Estimated by a model fitted to DFT

Si, interstitial cobalt diffusion, triply positive | ML-estimated r²SCAN | migration barrier 0.97 eV
hexagonal CSi (space group P6<sub>3</sub>mc), migration of the Ba<sub>Si</sub>–V<sub>Si</sub> pair, 4H, doubly positive | estimated HSE | migration barrier 5.33 eV